crystal & symmetry & method & remark & result \\
\hline
rhombohedral HgGaSbS & #160 & ML-r2SCAN+rVV10, quasi-harmonic to first order & - & mean linear thermal expansion at 300 K by r2SCAN 5.9 10⁻⁶/K \\
orthorhombic Sr$_2$ZnO$_2$(SO$_4$) & #29 & ML-r2SCAN & - & formation energy -2.36 eV/atom \\
tetragonal CoPt$_{12}$Ga$_3$ & #123 & ML-r2SCAN & - & predicted band gap 0.00 eV \\
monoclinic TbO(OH) & - & ML-r2SCAN+U & - & formation energy -2.92 eV/atom \\
orthorhombic Bi$_2$ZnZrO$_6$ & #32 & ML-r2SCAN & - & static dielectric constant 43.3 \\
La2Ce2Hf3NiO14 & P21/c & ML-r2SCAN & - & formation energy -3.54 eV/atom \\
Gd3MnB7 & P-1 & ML-r2SCAN & - & predicted band gap 0.00 eV \\
a-Hf$_{0.81}$Si$_{0.19}$O$_{1.56}$N$_{0.3}$ & - & ML-r2SCAN+rVV10 & a learned potential made the glass & formation energy -3.23 eV/atom \\